At the ML-GGA-PBEsol level, Mg4GaGe3 (Pmm2) shows a shear modulus of 23 GPa. According to ML-r²SCAN, ZnCo2Rh (P4/mmm) has a shear modulus of 74 GPa. According to ML-r²SCAN, Mg2ZnAl2 (R-3m) has a shear modulus of 28 GPa. At the ML-r²SCAN+rVV10 level, Ce3PdO8F20 (P1) shows a shear modulus of 11 GPa. According to ML-r²SCAN, Ti4VMn (C2/m) has a shear modulus of 62 GPa. According to ML-r²SCAN, Sc15In2Sb3Ru4 (Amm2) has a shear modulus of 42 GPa. At the ML-r²SCAN level, RhPd2Al3 (P4/mmm) shows a shear modulus of 67 GPa. According to ML-r²SCAN, U5In4Ga6Si5 (Pmmm) has a shear modulus of 57 GPa.